ML-r²SCAN predicts that Tb2Y2Al8Fe13Sn12 in Cmcm has a bulk modulus of 96 GPa.